Estimated by a model fitted to DFT

A nearest-neighbor pair of substitutional Ta on the Ga sublattice and Cd on the Ga site in wurtzite GaN (P63mc) was studied in ML-estimated HSE06, where its binding energy of the neutral pair equals 3.2 eV. Within surrogate HSE06, the Be interstitial immediately neighbouring Fe at a site normally held by Ga in zinc-blende GaSb is found to have a charge-conserving binding energy for Fe_Ga(-1) + Be_i(+2) → Fe_Ga–Be_i(+1) of 0.82 eV. Within ML-estimated HSE06, the P_Si-Sb_C complex in 4H-SiC (P63mc) is found to have a binding energy (attraction positive) for P_Si(+1) + Sb_C(+1) → P_Si–Sb_C(+2) of -0.27 eV. Within ML-estimated HSE06, a complex of C substituting for O and an I_O substitution in beta-Ga2O3 is found to have a binding energy (attraction positive) for C_O(-2) + I_O(+1) → C_O–I_O(-1) of 1.37 eV. Within ML-predicted HSE06, a complex of a Fe_Si substitution and a V_Si vacancy in alpha-quartz SiO2 (P3221) is found to have a binding energy (positive if they attract) (between neutral defects) of 1.69 eV. The nearest-neighbour configuration of one Si atom in place of a host Zr atom and the Cl_i defect in m-ZrO2 was studied in ML-estimated HSE06, where its binding energy of the pair in charge state -1 equals 1.13 eV. Within ML-estimated HSE06, interstitial indium beside substitutional magnesium on the indium sublattice in zinc-blende InP (F-43m) is found to have a binding energy for Mg_In(-1) + In_i(+1) → Mg_In–In_i(0) of 0.67 eV. Within ML-predicted HSE06, Cu replacing a Sn atom next to Sb at a Sn site in rutile SnO2 is found to have a neutral binding energy of 2.55 eV. Within ML-HSE06, the 1NN complex of substitutional Mg on the Hf site with Cd at a site normally held by Zr in Hf0.5Zr0.5O2 in hafnia's polar orthorhombic form, with Hf and Zr in alternate (001) planes is found to have a complex binding energy with E_F at the host's own trapped hole's level of 0.85 eV. Ta replacing a Be atom beside substitutional Ba on the Be sublattice in wurtzite BeO was studied in surrogate HSE06, where its binding energy of the complex formed via Ba_Be(0) + Ta_Be(0) → Ba_Be–Ta_Be(0) equals 0.68 eV. Within ML-predicted HSE06, a Mg_In substitution beside a Li_In substitution in InGaZnO4 (P2/m) (an ordered alloy) is found to have a fixed-charge binding energy for Li_In(-1) + Mg_In(-1) → Li_In–Mg_In(-2) of -0.13 eV. Within estimated HSE06, Ag on Y's site next to Ag on Y's site in C-type Y2O3 is found to have a binding energy for Ag_Y(-2) + Ag_Y(-1) → Ag_Y–Ag_Y(-3) of 0 eV. Within ML-HSE06, a F_O substitution paired with Mo substituting for Hf in polar orthorhombic HfO2 is found to have a binding energy (positive if they attract) (F_O(+1) + Mo_Hf(-3) → F_O–Mo_Hf(-2)) of 0.87 eV. A complex of a C_O substitution and a Ca_In substitution in bixbyite In2O3 was studied in estimated HSE06, where its pair binding energy for a Fermi level at mid-gap equals 3.18 eV. Sc in place of one Zn atom paired with Ta replacing a Zn atom in zinc-blende ZnTe was studied in ML-estimated HSE06, where its fixed-charge binding energy for Sc_Zn(+1) + Ta_Zn(+1) → Sc_Zn–Ta_Zn(+2) equals -0.14 eV. Within ML-HSE06, As substituting for N immediately neighbouring the C_Al substitutional defect in wurtzite AlN is found to have a binding energy (attraction positive) for As_N(0) + C_Al(-2) → As_N–C_Al(-2) of 2.49 eV. Within surrogate HSE06, C on O's site next to Mg on Al's site in θ-Al2O3 is found to have a complex binding energy for total charge -2 of -0.99 eV. An interstitial H atom and an extra Li atom between lattice sites side by side in bulk 2H-WSe2 was studied in ML-HSE06, where its binding energy (positive if they attract) (H_i(0) + Li_i(+1) + e⁻ → H_i–Li_i(0)) equals 0.28 eV. Within surrogate HSE06, the Cu interstitial immediately neighbouring N substituting for Si in silicon is found to have a binding energy with the Fermi level at the conduction band's bottom of 1.4 eV. A nearest-neighbor pair of a carbon atom at an interstitial site and chlorine at a carbon site in diamond was studied in surrogate HSE06, where its energy released by the reaction Cl_C(0) + C_i(0) → Cl_C–C_i(0) equals 6.18 eV. A tellurium atom occupying an oxygen site beside chlorine at an oxygen site in A-La2O3 was studied in ML-HSE06, where its neutral-state association energy equals 0.53 eV. Within ML-predicted HSE06, the Nb_B-B_i pair in h-BN (P63/mmc) is found to have a pair binding energy (Nb_B(+2) + B_i(+1) → Nb_B–B_i(+3)) of -0.71 eV. A nearest-neighbor pair of interstitial Ni and N replacing a Ge atom in α-Ge was studied in ML-estimated HSE06, where its binding energy of the -1 complex equals 0.79 eV. Within ML-estimated HSE06, the Ge-on-Ti substitution and one Cl atom in an interstitial position side by side in rutile TiO2 (P42/mnm) is found to have a E_B (neutral) of 0.06 eV. A complex of the V_S defect and substitutional La on the Mo site at nearest-neighbour separation in 2H-MoS2 was studied in estimated HSE06, where its association energy for La_Mo(+1) + v_S(0) → La_Mo–v_S(+1) equals 1.41 eV. Within ML-estimated HSE06, a Cl_i interstitial beside substitutional Se on the O sublattice in rock-salt MgO is found to have a charge-conserving binding energy for Se_O(+1) + Cl_i(+1) → Se_O–Cl_i(+2) of 0.29 eV. Within estimated HSE06, one Li atom in an interstitial position next to the Mn-on-Ga substitution in ZB GaAs is found to have a Fermi-level-dependent binding energy at the valence band's top of 0.06 eV. Within surrogate HSE06, substitutional Hf on the Si sublattice paired with substitutional Re on the Si sublattice in β-Si3N4 (P63/m) is found to have a defect-pair binding energy for Hf_Si(0) + Re_Si(-1) → Hf_Si–Re_Si(-1) of 0.73 eV. Within surrogate HSE06, the Cl_O-Cl_O pair in Cu2O (Pn-3m) is found to have a binding energy (positive if they attract) (Fermi level at mid-gap) of -0.09 eV.